Estimated by a model fitted to DFT

According to ML-r2SCAN+rVV10, CaPdF6(01-12) [R-3]/AlAs(110) [F-43m] has a work of separation (WoS) of 2.06 J/m2. At the ML-r2SCAN+rVV10 level, PtSn2(110) [Fm-3m]/CoGa(110) [Pm-3m] shows a work of separation (WoS) of 2 J/m2. At the ML-r2SCAN+rVV10 level, Ni2Si(100) [Pnma]/Zr3AlN(001) [Cmcm] shows a work of separation (WoS) of 4.04 J/m2. According to ML-r2SCAN+rVV10, P63/mmc AuSn(0001) on Fm-3m CoSi2(111) has a work of separation (WoS) of 2.23 J/m2. At the ML-r2SCAN+rVV10 level, AuSn(10-10) [P63/mmc]/CrBr3(0001) [R-3] (remark: this method failed a lab check: work of separation) shows a work of separation (WoS) of 0.32 J/m2. At the ML-r2SCAN+rVV10 level, LaB6(111) [Pm-3m]/AuSn(0001) [P63/mmc] shows a work of separation (WoS) of 1.54 J/m2. At the ML-r2SCAN+rVV10 level, V3B2(100) [P4/mbm]/Li3TaO4(001) [C2/c] (remark: this method failed a lab check: work of separation) shows a work of separation (WoS) of 2.33 J/m2. At the ML-r2SCAN+rVV10 level, W(110) on a Ti-terminated Ti5Si3(10−11) substrate (remark: this method has passed no lab check, and failed one on pairs that react) shows an interfacial cleavage energy of 4.18 J/m2. According to ML-r2SCAN+rVV10, Ta3AlC2(0001) [P63/mmc]/LaGa2(0001) [P6/mmm] has a work of separation (WoS) of 3.67 J/m2. According to ML-r2SCAN+rVV10, P63/mmc ZrNi3(10-11) on R-3m RbLuO2(10-14) (remark: this method failed a lab check: work of separation) has a work of separation (WoS) of 1.14 J/m2. According to ML-r2SCAN+rVV10, P-3m1 Ni2In3(01-11) on P63/mmc Pm(0001) has a work of separation (WoS) of 2.45 J/m2. At the ML-r2SCAN+rVV10 level, I41/amd Sn(110) on P63/mmc K3Bi(0001) (remark: this method failed a lab check: work of separation) shows a work of separation (WoS) of 0.78 J/m2. At the ML-r2SCAN+rVV10 level, Cr2AlC(0001) [P63/mmc]/Co2MnSi(211) [Fm-3m] shows a work of separation (WoS) of 4.93 J/m2. At the ML-r2SCAN+rVV10 level, TaSi2(0001) [P6422]/Cd(0001) [P63/mmc] shows a work of separation (WoS) of 1.73 J/m2. According to ML-r2SCAN+rVV10, NdB6(111) [Pm-3m]/NdSe(100) [Fm-3m] has a work of separation (WoS) of 1.3 J/m2. According to ML-r2SCAN+rVV10, Zr3Te(101) [I-4]/Sn(101) [I41/amd] has a work of separation (WoS) of 2.22 J/m2. According to ML-r2SCAN+rVV10, V3Sb(110) [Pm-3n]/BeTe(110) [F-43m] (remark: this method failed a lab check: work of separation) has a work of separation (WoS) of 2.91 J/m2. According to ML-r2SCAN+rVV10, Nb(110) on a B-terminated MgB2(0001) substrate (remark: this method has passed no lab check, and failed one on pairs that react) has an interfacial cleavage energy of 7.09 J/m2. At the ML-r2SCAN+rVV10 level, In(110) [I4/mmm]/RuAl(110) [Pm-3m] shows a work of separation (WoS) of 2.81 J/m2. At the ML-r2SCAN+rVV10 level, YI3(0001) [R-3]/Ar(111) [Fm-3m] shows a work of separation (WoS) of 0.13 J/m2. At the ML-r2SCAN+rVV10 level, CdSnP2(100) [I-42d]/SnF4(001) [I4/mmm] shows a work of separation (WoS) of 0.38 J/m2. At the ML-r2SCAN+rVV10 level, Ni3Ge(110) [Pm-3m]/ZrO2(110) [Fm-3m] (remark: this method failed a lab check: work of separation) shows a work of separation (WoS) of 2.87 J/m2. According to ML-r2SCAN+rVV10, PtAl(110) [P213]/RhSi(110) [P213] has a work of separation (WoS) of 3.83 J/m2. According to ML-r2SCAN+rVV10, P63/mmc Ti2AlN(0001) on P-31m Ta2N(10-10) has a work of separation (WoS) of 4.45 J/m2.